# A fitted model's guesses (not calculations)

Within ML-r2SCAN meta-GGA, LaYMgZn (P-3m1, #164) is found to have a bulk modulus of 44 GPa.
Within ML-r2SCAN meta-GGA, glassy FeHfBP (atomic ratio Fe:Hf:B:P = 44:18:6:32) (remark: a learned potential made the glass; the modulus is about 15% above a fully relaxed glass's) is found to have a Young's modulus of 147 GPa.
a R-3m PdCoO2(0001) contact on Ima2 Ca2Ga2O5(010) was studied in ML-r2SCAN+rVV10 with HSE06 band edges (remark: this method failed a lab check), where its φBn equals 1.5 eV.
amorphous Zr88Hf7La5 oxynitride with 8% N was studied in ML-r2SCAN+rVV10 (remark: a learned potential made the glass), where its mass density equals 5.9 g/cm3.
Within ML-HSE06 + spin-orbit coupling, an In0.3125Ga0.6875As0.4375P0.5625/GaAs heterostructure on GaAs(001) (remark: this method failed a lab check) is found to have a valence band discontinuity ΔEv (positive if higher in In0.3125Ga0.6875As0.4375P0.5625) of -0.2 eV.
Within ML-r2SCAN meta-GGA, crystalline Au3Cu on amorphous ZrO2 with 2 O/nm² between them (remark: a learned potential made the glass; this method failed a lab check) is found to have a WF_eff of 5.5 eV.
amorphous Ge14Sb31Te55 was studied in ML-r2SCAN+rVV10 (remark: a learned potential made the glass), where its per-atom formation energy equals 0.0 eV/atom.
Within ML-r2SCAN meta-GGA, ZrGe deposited on GaN(0001) is found to have an interfacial energy of 0.9 J m-2.